Read every value below as a machine-learned estimate of what the stated method would give, not as a calculation or measurement. Some random noise has been added.

The association energy (neutral defects, energy cost of separating the pair) obtained with ML-predicted hybrid DFT (HSE06) for a vacancy of Ga next to Sc on In's site in CuAu-I ordered InGaAs2 (P-4m2, an ordered alloy) is 0.10 eV.
Question: For a pair of adjacent defects in 1L-MoS2 comprising substitutional Si on the Mo site and substitutional O on the S site, what is the neutral-pair binding energy in ML-predicted hybrid DFT (HSE06)? Answer: 0.4 eV.
Next is the interface between Pb(001) and rock salt-structured TaN(110) containing B at a dose of 1.0e15 cm^-2 (remark: not checked against measurements), where ML-predicted DFT (r2SCAN) puts the separation energy per unit area (after relaxation, impurity kept on the side that minimizes the energy) at 1.14 J m-2.
The ML-predicted r2SCAN+rVV10 functional places the relaxed adhesion energy (work per area to split the interface, minimized over which surface keeps the impurity) for Al-terminated V2AlC(0001) covered first with 6.4 atoms of F per square nanometre and then with Al3Sc(111) (remark: this method has passed no lab check, and failed one on pairs that react) at 1.3 J m-2.
The ML-predicted r2SCAN+rVV10 result for the relaxed separation work of Ru(0001) on B-terminated ScB2(11-21) with an amount of H equivalent to 0.20 ML trapped beneath the film (remark: this method has passed no lab check, and failed one on pairs that react) is 4.3 J m-2.
Estimated relaxed separation work (lower of the values for leaving the impurity on the film or on the substrate) for NbO(110) covered first with 0.77 ML of Si and then with Nb(110) (remark: not checked against measurements) (ML-predicted DFT (r2SCAN)): 3.26 J m-2.
The value we adopt for the ML-predicted hybrid DFT (HSE06) binding energy (neutral pair from neutral constituents, positive if bound) of interstitial Zn next to interstitial Zr in HfZrO4 (Pc, an ordered alloy) is -0.8 eV.
Q: What is the ML-predicted hybrid DFT (HSE06) pair binding energy (isolated defects minus complex) for neutral pair from neutral constituents for the Pt<sub>Ga</sub>–Ru<sub>i</sub> pair in zinc-blende GaP? A: about 1.07 eV.
The ML-predicted DFT (r2SCAN) number for the work of separation (relaxed separated slabs minus the joined interface, per unit area, with the impurity on its preferred side) of the interface between Mo(110) and ScPO4(100) containing 0.82 ML of C (remark: not checked against measurements) is 0.5 J m-2.
